Estimates for ideal, clean interfaces

a K2Te(111)/CaCO3(10-11) stack was studied in ML-predicted r²SCAN+rVV10, where its work of separation equals 0.54 J/m².
Within ML-predicted r²SCAN+rVV10, Zn(0001)/Ca-terminated CaTiO3(010) (remark: this method failed a lab check: a work of adhesion's change between two substrates) is found to have a work of separation of 0.75 J/m².
a Nb3S4(10-10)/GdNbO4(110) stack was studied in ML-predicted r²SCAN+rVV10 (remark: this method failed a lab check: work of separation), where its work of separation equals 1.58 J/m².
a BaCO3(001)/RbNdO2(0001) stack was studied in ML-predicted r²SCAN+rVV10, where its work of separation equals 0.69 J/m².
Within ML-predicted r²SCAN+rVV10, a FeAs2(010)/K2HgO2(110) stack is found to have a work of separation of 0.42 J/m².
Within ML-predicted r²SCAN+rVV10, Im-3m Ta(110) on Pm-3m ThRh3(100) is found to have a work of separation of 5.69 J/m².
Within ML-predicted r²SCAN+rVV10, a Mo(100)/CsH(100) stack (remark: this method failed a lab check: work of separation) is found to have a work of separation of 1.15 J/m².
Within ML-predicted r²SCAN+rVV10, a Co2FeGa(111)/Tl(10-11) stack is found to have a work of separation of 2.3 J/m².
Within ML-predicted r²SCAN+rVV10, a TaP(001)/HfB12(100) stack is found to have a work of separation of 5.16 J/m².
Pm-3m YbIn(100) on F-43m ZnTe(100) was studied in ML-predicted r²SCAN+rVV10 (remark: this method failed a lab check: work of separation), where its work of separation equals 1.57 J/m².
Within ML-predicted r²SCAN+rVV10, I4/mcm Fe2B(001) on P2/c InTaO4(010) (remark: this method failed a lab check: work of separation) is found to have a work of separation of 1.79 J/m².
a Co2MnSn(111)/NiS(11-20) stack was studied in ML-predicted r²SCAN+rVV10, where its work of separation equals 2.93 J/m².